These calculated values have been blurred a little, so none is exact.

Approximate HSE06 puts the E_bind (positive means attraction) for Ga(Sn)⁺ + K(Sn)⁻ → (Ga(Sn)–K(Sn))⁰ for a substitutional K impurity at the Sn site next to a substitutional Ga impurity at the Sn site in alpha-tin monoxide at about 0.58 eV.
The E_bind (positive means attraction) for p-type limit, EF = Ev obtained with approximate HSE06 for an interstitial Ni atom next to substitutional S in diamond cubic silicon (Fd-3m) is 0.1 eV.
System: Mg on Hf's site next to Ta on Hf's site in HfO2 (Pca21); functional: approximate HSE06; E_bind (positive means attraction) for Mg(Hf)²⁻ + Ta(Hf)⁰ → (Mg(Hf)–Ta(Hf))²⁻: about -0.1 eV.
Using approximate r²SCAN, we find that the E_bind (positive means attraction) for F(O)⁻ + F(O)⁺ → (F(O)–F(O))⁰ for a substitutional F impurity at the O site next to a substitutional F impurity at the O site in hafnon (hafnium silicate) (remark: F_O–F_O(0) has rearranged away from the named sites; the host may rearrange around F_O–F_O(0); the host may rearrange around F_O(-1)) is 1.52 eV.
We consider a missing O atom next to a substitutional Si impurity at the Hf site in m-hafnium oxide, for which the approximate r²SCAN E_bind (positive means attraction) for Si(Hf)⁰ + v(O)⁰ → (Si(Hf)–v(O))⁰ is about 0.7 eV.
If approximate PBE0 is used for a substitutional C impurity at the O site next to a substitutional B impurity at the Si site in alpha-quartz silica (P3₂21), the resulting E_bind (positive means attraction) for B(Si)⁻ + C(O)⁻ → (B(Si)–C(O))²⁻ is -0.6 eV.
Method: approximate r²SCAN; property: E_bind (positive means attraction) for Zr(La)⁺ + v(O)²⁺ → (Zr(La)–v(O))³⁺; structure: a missing O atom next to a substitutional Zr impurity at the La site in A-lanthanum oxide; value: about 0.6 eV.
We consider a missing O atom next to a substitutional Al impurity at the Si site in low quartz (silica), for which the approximate HSE06 E_bind (positive means attraction) for n-type limit, EF = Ec is 0.2 eV.
Approximate r²SCAN | a substitutional Ti impurity at the Hf site next to a substitutional Si impurity at the Hf site in monoclinic hafnium oxide | E_bind (positive means attraction) for Si(Hf)⁺ + Ti(Hf)⁰ → (Si(Hf)–Ti(Hf))⁺ | 0.1 eV
This section concerns a substitutional In impurity at the Ga site next to a substitutional Be impurity at the Ga site in beta-gallium oxide (C2/m), whose E_bind (positive means attraction) for Be(Ga)⁺ + In(Ga)⁰ → (Be(Ga)–In(Ga))⁺ in approximate HSE06 is about -0.4 eV.
